Machine-learning estimates, not calculations

P63/mmc AlTi4N3(0001) on I4/mmm Bi2O2Te(101) by estimated r²SCAN+rVV10 (remark: this method failed a lab check: work of separation) → W_sep 3.99 J m⁻²